1. Zr₂MoO₆ [P2₁/c, #14]: ML-r²SCAN+rVV10 magnetization M 0.001 μB per atom